Estimated by a model fitted to DFT

| Compound | Case | Method | Remark | Transition level above valence band (0/-1) [eV] |
|---|---|---|---|---|
| hafnon (HfSiO4) | complex of a Ga atom occupying a Si site and Nb replacing a Hf atom | surrogate HSE06 | shallow levels aren't counted | 4.2 |